Approximate values from a learned model for materials that may not exist:

We ran ML-HSE06 on the (100) face of Mg₃O₄Zn (Pmn2₁) (from the bulk band edges) and found that its ionization energy is 6.8 eV.
We ran ML-r2SCAN+rVV10 on the (111) surface of Rb2TeBr6 (P4/mnc) (from the bulk band edges) and found that its ionization energy is 6.3 eV.